A fitted model's guesses for real and hypothetical materials (not first-principles results):

According to ML-r2SCAN, Mg4TeSe2S in I-42m, No. 121 has an ion-clamped dielectric constant of 4.40.
At the ML-r2SCAN level, LaAgCrTaO6 in F-43m, No. 216 shows an ε_∞ (r2SCAN) of 5.73.
According to ML-HSE06, MgAl2GeN4 in P321 has an ion-clamped dielectric constant of 4.37.
At the ML-HSE06 level, Tl3Ga4AgSe6S2 in Pc, No. 7 shows an ion-clamped dielectric constant of 6.83.
According to ML-r2SCAN, Nb3CuI4Br4O in P1 has an ε_∞ (r2SCAN) of 6.33.
At the ML-r2SCAN and r2SCAN+rVV10 level, Tl3YS3 in P2_1/m, No. 11 shows an ion-clamped dielectric constant of 7.33.
According to ML-HSE06, FeCo3Ni2O8 in P-1, No. 2 has an ion-clamped dielectric constant of 5.75.
According to ML-r2SCAN+U and HSE06, NaTi2Cl9 in P6_3/m, No. 176 has an ion-clamped dielectric constant of 3.44.
According to ML-HSE06, Li3Sc(CO3)2 in P-1, No. 2 has an ion-clamped dielectric constant of 2.78.
At the ML-r2SCAN and r2SCAN+rVV10 level, Cs2SmScS4 in Pm, No. 6 shows an ion-clamped dielectric constant of 4.88.
At the ML-r2SCAN level, NaH8BC4O4 in P2_1/m, No. 11 shows an ε_∞ (r2SCAN) of 2.27.
According to ML-HSE06, CrN2 in P-6m2, No. 187 has an ion-clamped dielectric constant of 18.6.
At the ML-HSE06, on the structure from r2SCAN+U level, Fe7O8 in P-1, No. 2 shows an ion-clamped dielectric constant of 5.69.
According to ML-r2SCAN, BaCa2Te3S9 in P6_3, No. 173 has an ion-clamped dielectric constant of 5.98.
At the ML-r2SCAN level, LaCeH2Se2 in P-6m2, No. 187 shows an ε_∞ (r2SCAN) of 7.34.
At the ML-HSE06 level, KGeAs in P63mc shows an ion-clamped dielectric constant of 8.6.
At the ML-r2SCAN level, SrZn2Al2As4 in Cm, No. 8 shows an ion-clamped dielectric constant of 10.2.
At the ML-HSE06 level, Cs7BaLi4P4S16 in P-1, No. 2 shows an ion-clamped dielectric constant of 3.52.
According to ML-r2SCAN+U and HSE06, Sr6CoCr(BO3)6 in R-3, No. 148 has an ion-clamped dielectric constant of 3.19.
At the ML-r2SCANh level, Ca5Mg7S12 in I-4 shows an ion-clamped dielectric constant of 4.10.
According to ML-HSE06, BaLa2Ti3O10 in Cmcm, No. 63 has an ion-clamped dielectric constant of 4.69.
According to ML-r2SCAN, K2Si3 in Fmmm, No. 69 has an ε_∞ (r2SCAN) of 6.60.
At the ML-r2SCAN level, SrLaSbSe4 in Pnma, No. 62 shows an ε_∞ (r2SCAN) of 8.8.
At the ML-r2SCAN level, KLiBe2As2 in P-3m1, No. 164 shows an ε_∞ (r2SCAN) of 6.88.
According to ML-HSE06, CaSn(AsO4)2 in C2/m, No. 12 has an ion-clamped dielectric constant of 3.04.
According to ML-r2SCAN+U and HSE06, FeGaTeS6 in P-31c, No. 163 has an ion-clamped dielectric constant of 11.0.
At the ML-r2SCAN level, La3GaO6 in Cmc21 shows an ion-clamped dielectric constant of 4.01.
According to ML-r2SCAN and r2SCAN+rVV10, UO3 in Pc, No. 7 has an ion-clamped dielectric constant of 5.35.
According to ML-HSE06, Li14H2SO7 in P1, No. 1 has an ion-clamped dielectric constant of 2.79.
According to ML-r2SCAN, Mg7Zr7Tl2O22 in P-4, No. 81 has an ε_∞ (r2SCAN) of 4.11.
According to ML-r2SCAN+U and HSE06, Cs2CoO2 in P2_1/c, No. 14 has an ion-clamped dielectric constant of 3.25.
At the ML-HSE06 level, In2TeS2 in I4_1md, No. 109 shows an ion-clamped dielectric constant of 5.35.